# Estimates from a network trained on simulations for possibly hypothetical materials

ML-HSE06 hybrid DFT run on NaYPo₂ [R3̄m] finished: estimated min. direct gap (incl. SOC) = 1.66 eV
ML-HSE06 hybrid DFT run on Rb₂SnSe₄Br₂O₁₀ [P2₁/m] finished: estimated min. direct gap (incl. SOC) = 4.07 eV
ML-HSE06 hybrid DFT run on zinc tin chloride Zn₂SnCl₆ [P3̄1m] finished: estimated min. direct gap (incl. SOC) = 4.08 eV
ML-HSE06 hybrid DFT run on K2LaB7PbO15 [Pca21] finished: estimated min. direct gap (incl. SOC) = 4.04 eV
ML-r2SCAN+rVV10 run on N₂TeBa₂ [C2/m] finished: estimated min. direct gap (incl. SOC) = 0.72 eV
ML-HSE06 hybrid DFT run on Ba8Ni16IrPd7O40 [Immm] finished: estimated min. direct gap (incl. SOC) = 1.43 eV
ML-HSE06 hybrid DFT run on CsRb₂Pa₃H₁₂Br₆ [Cmce] finished: estimated min. direct gap (incl. SOC) = 2.53 eV
ML-HSE06 hybrid DFT run on BaTiIn₂Sn₄Se₉ [P1] finished: estimated min. direct gap (incl. SOC) = 1.26 eV
ML-GW (G0W0 from r2SCAN) run on Mg2AlAgSe6 [P-1] finished: estimated min. direct gap (incl. SOC) = 2.06 eV
ML-r2SCAN meta-GGA run on AlCuAsH [P3m1] finished: estimated min. direct gap (incl. SOC) = 1.31 eV
ML-r2SCAN+rVV10 run on Ba₆Sb₂Te₃ [R3̄c] finished: estimated min. direct gap (incl. SOC) = 1.22 eV
ML-r2SCAN meta-GGA run on sodium bismuth oxide NaBiO₂ [Pnnm] finished: estimated min. direct gap (incl. SOC) = 2.28 eV
ML-HSE06 hybrid DFT run on K₂Th(AsO₄)₂ [P2₁/c] finished: estimated min. direct gap (incl. SOC) = 6.15 eV
ML-HSE06 hybrid DFT run on RbNaHgF4 [P21/m] finished: estimated min. direct gap (incl. SOC) = 4.21 eV
ML-HSE06 hybrid DFT run on radium ruthenium oxide RaRuO₃ [P6₃mc] finished: estimated min. direct gap (incl. SOC) = 1.65 eV
ML-r2SCAN meta-GGA run on KBiP₄O₁₂ [P2₁] finished: estimated min. direct gap (incl. SOC) = 4.48 eV
ML-r2SCAN meta-GGA run on Li30IO16 [C2] finished: estimated min. direct gap (incl. SOC) = 1.08 eV
ML-r2SCAN+rVV10 run on Ba-Sr-Bi compound Ba₂SrBi₂ [Cmc2₁] finished: estimated min. direct gap (incl. SOC) = 0.86 eV
ML-r2SCAN+rVV10 run on rubidium calcium mercury phosphide Rb₂CaHgP₂ [Ibam] finished: estimated min. direct gap (incl. SOC) = 1.18 eV
ML-HSE06 hybrid DFT run on HTl₃Mo₂O₈ [P6₃mc] finished: estimated min. direct gap (incl. SOC) = 4.26 eV
ML-HSE06 hybrid DFT run on AlNTe [P2₁/c] finished: estimated min. direct gap (incl. SOC) = 1.37 eV
ML-HSE06 hybrid DFT run on MgSe(BO₃)₂ [R3̄] finished: estimated min. direct gap (incl. SOC) = 4.78 eV
ML-HSE06 hybrid DFT run on KBSe₂ [R3̄m] finished: estimated min. direct gap (incl. SOC) = 2.99 eV
ML-r2SCAN+rVV10 run on Sr₄AsI₅ [P1̄] finished: estimated min. direct gap (incl. SOC) = 2.20 eV